Machine-learning estimates, not calculations

crystal  symmetry  system  method  migration barrier [eV]
Cu$_2$O  Pn$\bar{3}$m  B hopping between interstitial positions, cuprite, +1 charge state  surrogate HSE06  1.03
BAs  F$\bar{4}$3m  Ti hopping between interstitial positions, zinc-blende, +4 charge state  ML-r²SCAN  2.84
MgO  Fm$\bar{3}$m  Cr hopping between interstitial positions, rock-salt, neutral  ML-r²SCAN  0.47
Y$_2$O$_3$  Ia$\bar{3}$  Te hopping between interstitial positions, bixbyite, +2 charge state  surrogate r²SCAN  1.37
In$_2$O$_3$  Ia$\bar{3}$  Mo hopping between interstitial positions, bixbyite, +3 charge state  ML-predicted r²SCAN  1.74
GeO$_2$  P4$_2$/mnm  diffusion of Ge-site Ca via Ge vacancies, rutile, -6 charge state  ML-predicted r²SCAN  2.53
YF$_3$  Pnma  Co hopping between interstitial positions, orthorhombic, +1 charge state  ML-HSE06  1.21
BeO  P63mc  Zr migration by the interstitial mechanism, wurtzite, charge +4  estimated r²SCAN  2.79